monoclinic La3Mg2N9Zr4 (C2/m), neutral missing N atom, N-rich chemical potentials | ML-r2SCAN | formation energy E_f: 3.62 eV
LiInSiPb7O12 (R3m) | ML-r2SCAN | isotopically pure average lattice thermal conductivity at 300 K (r2SCAN, BTE): 0.91 W/m-K